Neural-network predictions (not simulated directly).

crystal & functional & result \\
\hline
GaAs(111)B [F$\bar{4}$3m]/Sc$_2$O$_2$S(0001) [P6$_3$/mmc] stack, lattice match 2 & ML-r²SCAN+rVV10 with HSE06 band edges & conduction band lineup (GaAs measured from Sc$_2$O$_2$S) -0.30 eV \\
NaMgF$_3$(010) [Pnma]/Ta$_2$O$_5$(110) [C2/c] stack & ML-r²SCAN+rVV10 with HSE06 band edges & conduction band lineup (NaMgF$_3$ measured from Ta$_2$O$_5$) 2.23 eV \\
MoSe$_2$(0001) [P6$_3$/mmc]/Al$_2$O$_3$(01$\bar{1}$2) [R$\bar{3}$c] stack, lattice match 2 & ML-r²SCAN+rVV10 with HSE06 band edges & conduction band lineup (MoSe$_2$ measured from Al$_2$O$_3$) -4.20 eV \\
SiO$_2$(10$\bar{1}$0) [P3$_2$21]/ZnSiO$_3$(110) [C2/c] stack & ML-r²SCAN+rVV10 with HSE06 band edges & conduction band lineup (SiO$_2$ measured from ZnSiO$_3$) 1.56 eV \\